Surrogate-model predictions

Compound & Functional & Remark & Result \\
\hline
Cu$_3$Sn(001) [Pmmn]/Pt$_2$Si(112) [I4/mmm] interface & estimated r²SCAN+rVV10 & - & ideal work of separation (W$_{sep}$) 2.58 J/m² \\
Bi(0001) on VSi2(0001) (C40 structure) & estimated r²SCAN+rVV10 & this method has passed no lab check, and failed one on pairs that react & separation work 0.99 J/m² \\
Pd$_3$S(001) [Cmcm]/GaN(100) [F-43m] interface & estimated r²SCAN+rVV10 & this method failed a lab check: work of separation & ideal work of separation (W$_{sep}$) 3.32 J/m² \\
HfGe$_2$(001) [Cmcm]/Zr$_3$GeO$_8$(101) [I-42m] interface & estimated r²SCAN+rVV10 & this method failed a lab check: work of separation & ideal work of separation (W$_{sep}$) 1.51 J/m² \\
Im-3m V(111) on P63/mmc Dy(0001) & estimated r²SCAN+rVV10 & - & ideal work of separation (W$_{sep}$) 3.3 J/m² \\
Nd$_2$O$_2$Te(103) [I4/mmm]/AlSb(110) [F-43m] interface & estimated r²SCAN+rVV10 & - & ideal work of separation (W$_{sep}$) 0.77 J/m² \\
I-42m V3S(110) on I4/mcm Hf2Si(001) & estimated r²SCAN+rVV10 & - & ideal work of separation (W$_{sep}$) 3.53 J/m² \\
Cu3Au(111) on KTaO3(110) (cubic perovskite structure) & estimated r²SCAN+rVV10 & this method failed a lab check: a work of adhesion's change between two substrates & separation work 0.87 J/m² \\
P63/mcm Hf5Si3(0001) on Pm-3n Nb3Sn(111) & estimated r²SCAN+rVV10 & - & ideal work of separation (W$_{sep}$) 4.4 J/m² \\
Ga$_2$O$_3$(10-11) [R-3c]/AlF$_3$(01-12) [R-3c] interface & estimated r²SCAN+rVV10 & - & ideal work of separation (W$_{sep}$) 1.04 J/m² \\
Ca$_3$Ti$_2$O$_7$(100) [Cmc2$_1$]/TlCl(100) [Pm-3m] interface & estimated r²SCAN+rVV10 & - & ideal work of separation (W$_{sep}$) 0.41 J/m² \\
Pm-3m YMg(100) on Fm-3m BaSe(100) & estimated r²SCAN+rVV10 & this method failed a lab check: work of separation & ideal work of separation (W$_{sep}$) 0.78 J/m² \\
Ni(001) deposited on C(0001) (graphite structure) & estimated r²SCAN+rVV10 & this method failed its lab check & separation work 0.63 J/m² \\
Al(100) [Fm-3m]/Cs$_2$PbCl$_6$(100) [Fm-3m] interface & estimated r²SCAN+rVV10 & this method failed a lab check: work of separation & ideal work of separation (W$_{sep}$) 0.29 J/m² \\
PtAl(110) [P2$_1$3]/Pd(100) [Fm-3m] interface & estimated r²SCAN+rVV10 & - & ideal work of separation (W$_{sep}$) 3.92 J/m² \\
Mg(10-11) [P6$_3$/mmc]/NbIr(101) [P4/mmm] interface & estimated r²SCAN+rVV10 & - & ideal work of separation (W$_{sep}$) 2.71 J/m² \\